Estimated by a model fitted to DFT

Q: What does ML-r²SCAN+rVV10 give for Pm-3m K3AuO(110) on F-43m AlSb(110)?
A: The interface separation energy is 0.4 J/m².

Task: estimate the ML-r²SCAN+rVV10 result for the cubic ZrRu(110)/cubic TaIr3(111) interface.
Answer: interface separation energy 5.1 J/m²

Q: What does ML-r²SCAN+rVV10 give for the fluorite-type NiSi2(110)/sulvanite-type Cu3VSe4(100) interface (remark: this method failed a lab check: work of separation)?
A: The interface separation energy is 0.9 J/m².

Task: estimate the ML-r²SCAN+rVV10 result for Pm-3m FeNi3(100) on R-3m LiPb(10-11).
Answer: interface separation energy 2.6 J/m²

Q: What does ML-r²SCAN+rVV10 give for the C15 YRh2(111)/hexagonal Ho(10-10) interface?
A: The interface separation energy is 3.6 J/m².

Q: What does ML-r²SCAN+rVV10 give for the tetragonal YSi2(001)/cubic HfW2(110) interface?
A: The interface separation energy is 4.3 J/m².

Task: estimate the ML-r²SCAN+rVV10 result for the Fe(110)/ScPO4(100) (zircon type) interface (remark: this method failed a lab check: a work of adhesion's change between two substrates).
Answer: work of interfacial separation per unit area 1 J/m²

Task: estimate the ML-r²SCAN+rVV10 result for Fm-3m RbI(100) on Fm-3m BaF2(111).
Answer: interface separation energy 0.2 J/m²

Task: estimate the ML-r²SCAN+rVV10 result for the CsCl-type YbIn(110)/hexagonal LaZn5(0001) interface.
Answer: interface separation energy 2.3 J/m²

Q: What does ML-r²SCAN+rVV10 give for P63/mmc Ti(10-10) on Pnma Ca2Sn(001) (remark: this method failed a lab check: work of separation)?
A: The interface separation energy is 1.9 J/m².

Q: What does ML-r²SCAN+rVV10 give for P63/mmc Sr(0001) on P63/mmc BaAgP(11-20) (remark: this method failed a lab check: work of separation)?
A: The interface separation energy is 1.2 J/m².

Q: What does ML-r²SCAN+rVV10 give for R-3m Bi4Se3(0001) on P-4m2 AlInAs2(100) [zincblende (110)] (remark: this method failed a lab check: work of separation)?
A: The interface separation energy is 0.3 J/m².

Q: What does ML-r²SCAN+rVV10 give for the WC-type MoP(10-11)/cubic Ca(100) interface?
A: The interface separation energy is 2.2 J/m².

Task: estimate the ML-r²SCAN+rVV10 result for the cubic Nb3Al2C(110)/fcc Ni(100) interface.
Answer: interface separation energy 4.3 J/m²

Q: What does ML-r²SCAN+rVV10 give for the cubic Rb2O(111)/cubic Na2Se(111) interface?
A: The interface separation energy is 0.7 J/m².

Q: What does ML-r²SCAN+rVV10 give for the orthorhombic Pt3Ge2(001)/monoclinic AlNbO4(001) interface (remark: this method failed a lab check: work of separation)?
A: The interface separation energy is 0.4 J/m².

Q: What does ML-r²SCAN+rVV10 give for the orthorhombic Pd3B(001)/palmierite-type Sr3V2O8(01-12) interface (remark: this method failed a lab check: work of separation)?
A: The interface separation energy is 1.2 J/m².

Task: estimate the ML-r²SCAN+rVV10 result for the MAX-phase V2GaC(10-10)/rock-salt GdSb(100) interface.
Answer: interface separation energy 1.7 J/m²

Q: What does ML-r²SCAN+rVV10 give for Pm-3m VIr3(100) on Pm-3m TiRe(100)?
A: The interface separation energy is 6 J/m².

Q: What does ML-r²SCAN+rVV10 give for P42/mnm RuO2(100) on Cmcm CaSO4(100) (remark: this method failed a lab check: work of separation)?
A: The interface separation energy is 0.4 J/m².

Q: What does ML-r²SCAN+rVV10 give for the cubic TiRu(111)/hexagonal NbN(10-10) interface?
A: The interface separation energy is 3.4 J/m².

Task: estimate the ML-r²SCAN+rVV10 result for the hexagonal La(0001)/TiSi2(010) [Fddd] interface.
Answer: interface separation energy 2.7 J/m²

Task: estimate the ML-r²SCAN+rVV10 result for the cubic VH2(110)/orthorhombic BaCu2Se2(100) interface (remark: this method failed a lab check: work of separation).
Answer: interface separation energy 1.7 J/m²

Task: estimate the ML-r²SCAN+rVV10 result for the orthorhombic SrRuO3(010)/cubic YIr2(100) interface.
Answer: interface separation energy 3.4 J/m²